Rough figures, taken from calculations and perturbed at random.

In the case of the In-on-Al or In-on-Ga substitutional defect at the interface of Al<sub>0.5</sub>Ga<sub>0.5</sub>As on (001) GaAs (at a coverage of 1.56 × 10¹⁴ atoms cm⁻²), the E(solute at interface) − E(solute in bulk Al<sub>0.5</sub>Ga<sub>0.5</sub>As) from approximate r2SCAN is 0.08 eV.
In approximate HSE06, the migration barrier for 3D diffusion associated with ruthenium interstitial migration in diamond-cubic Si (Fd-3m, q = 0, unpaired electrons: 2) (remark: By the program's test, r2SCAN's top is a crossing of two electronic states, and not a smooth saddle) is about 1.44 eV.
When tantalum interstitial migration in zircon-type HfSiO<sub>4</sub> (I4<sub>1</sub>/amd, q = +2, unpaired electrons: 1) is treated with approximate r2SCAN, the migration energy barrier along the [0 0 1] direction is about 0.15 eV.
The short answer is that the approximate r2SCAN migration energy barrier along the [3 -1 0] direction for vacancy-mediated germanium diffusion on the silicon sublattice in C54 TiSi<sub>2</sub> (Fddd) is 0.29 eV.
For Cmc21 Zn2PN3(100) on F-43m AlSb(110), we find the approximate r2SCAN+rVV10 with HSE06 band edges valence band discontinuity ΔE<sub>v</sub> (positive if higher in Zn<sub>2</sub>PN<sub>3</sub>) to be -1.7 eV.
